crystal	space group	case	theory	result
Rh3GaCd2Se8	P4mm, tetragonal	at a temperature of 300 K	ML-r2SCAN meta-GGA	lattice thermal conductivity κL for 100 nm grains 2.55 W/(m·K)
LaBa3As3	P213, cubic	-	ML-r2SCAN + SOC	r2SCAN Eg w/ SOC 1.12 eV